Machine-learning estimates, not calculations

## TiN(001) in contact with Al-terminated Nb2AlC(0001) (211 MAX structure)
estimated r²SCAN+rVV10 results
remark: this method has passed no lab check, and failed one on pairs that react
separation work: 1.7 J/m^2

## cubic ZrC(100) grown on monoclinic Sc2Si2O7(110)
estimated r²SCAN+rVV10 results
remark: this method failed a lab check: work of separation
ideal work of separation (W_sep): 1.5 J/m^2

## CsCl-type TiRe(111) grown on orthorhombic Sr2Sn(100)
estimated r²SCAN+rVV10 results
remark: this method failed a lab check: work of separation
ideal work of separation (W_sep): 2 J/m^2

## tetragonal Ca2ZnN2(001) grown on tetragonal K2MgH4(001)
estimated r²SCAN+rVV10 results
ideal work of separation (W_sep): 0.3 J/m^2

## bct In(101) grown on rhombohedral RbSmO2(10-14)
estimated r²SCAN+rVV10 results
remark: this method failed a lab check: work of separation
ideal work of separation (W_sep): 0.5 J/m^2

## Pnma Ru2Si(001) on Cmc21 WP2(010)
estimated r²SCAN+rVV10 results
ideal work of separation (W_sep): 3.3 J/m^2

## P-31c Ti3O(0001) on Fd-3m NdMg2(111)
estimated r²SCAN+rVV10 results
ideal work of separation (W_sep): 2.8 J/m^2

## body-centered cubic Na(100) grown on FeB-type TiB(001)
estimated r²SCAN+rVV10 results
ideal work of separation (W_sep): 1.4 J/m^2

## trigonal Sb2Te(0001) grown on tetragonal Hf3Te2(001)
estimated r²SCAN+rVV10 results
ideal work of separation (W_sep): 0.3 J/m^2

## cubic CoSi2(111) grown on hexagonal Tb(10-11)
estimated r²SCAN+rVV10 results
ideal work of separation (W_sep): 3.6 J/m^2

## t-HfO2(100) grown on cubic perovskite RbCaF3(110)
estimated r²SCAN+rVV10 results
ideal work of separation (W_sep): 1.6 J/m^2

## TiAl(101) in contact with MoB2(01−12) (rhombohedral MoB2 structure)
estimated r²SCAN+rVV10 results
remark: this method has passed no lab check, and failed one on pairs that react
separation work: 3.9 J/m^2

## tetragonal MnGa(001) grown on cubic ZrO2(110)
estimated r²SCAN+rVV10 results
remark: this method failed a lab check: work of separation
ideal work of separation (W_sep): 1.7 J/m^2

## WC-type ZrTe(10-10) grown on tetragonal Cu2HgGeS4(001)
estimated r²SCAN+rVV10 results
remark: this method failed a lab check: work of separation
ideal work of separation (W_sep): 0.5 J/m^2

## pyrochlore Bi2Ru2O7(100) grown on face-centered cubic Ag(100)
estimated r²SCAN+rVV10 results
ideal work of separation (W_sep): 1.2 J/m^2

## B2 PrCd(110) grown on orthorhombic Sr2Ta2O7(010)
estimated r²SCAN+rVV10 results
remark: this method failed a lab check: work of separation
ideal work of separation (W_sep): 1.3 J/m^2

## Sc(0001) in contact with Ti-terminated Ti2GaC(0001) (211 MAX structure)
estimated r²SCAN+rVV10 results
remark: this method has passed no lab check, and failed one on pairs that react
separation work: 3.2 J/m^2

## Au(111) in contact with HfO2(001) (tetragonal zirconia structure)
estimated r²SCAN+rVV10 results
remark: this method failed a lab check: a work of adhesion's change between two substrates
separation work: 0.6 J/m^2

## W(110) in contact with LiTaO3(11−20) (lithium niobate structure)
estimated r²SCAN+rVV10 results
remark: this method failed a lab check: a work of adhesion's change between two substrates
separation work: 2.1 J/m^2

## Cu(111) in contact with BN(110) (zinc blende structure)
estimated r²SCAN+rVV10 results
remark: this method failed its lab check
separation work: 1.2 J/m^2

## orthorhombic Mo2C(101) grown on cubic PrH2(111)
estimated r²SCAN+rVV10 results
ideal work of separation (W_sep): 2.7 J/m^2

## tetragonal Zr2Ni(110) grown on cubic Laves phase YPt2(111)
estimated r²SCAN+rVV10 results
ideal work of separation (W_sep): 4.4 J/m^2

## I4/mmm WSi2(001) on F-43m CdTe(110)
estimated r²SCAN+rVV10 results
remark: this method failed a lab check: work of separation
ideal work of separation (W_sep): 0.9 J/m^2

## Im-3m Mo(110) on I4/mcm Hf2Ge(211)
estimated r²SCAN+rVV10 results
ideal work of separation (W_sep): 4.6 J/m^2